Properties predicted by machine learning for known or invented materials.

With ML-HSE06, we obtain for the (110) surface plane of Al1 Ba1 In1 Se4 (No. 125) (from the bulk band edges) an ionization potential (IP) of 4.58 eV. With ML-HSE06, we obtain for the (010) surface of Ho4Zr3O12 (P-1) (from the bulk band edges) (remark: 4f levels left out) an ionization potential (IP) of 7.46 eV. With ML-HSE06, we obtain for the (116) surface plane of Mg1 Se5 Zn4 (No. 119) (from the bulk band edges) an ionization potential (IP) of 6.36 eV. With ML-r2SCAN+U, we obtain for the (10-11) surface plane of Ce3 Mo1 O6 (No. 148) (from the bulk band edges) an ionization potential (IP) of 2.96 eV.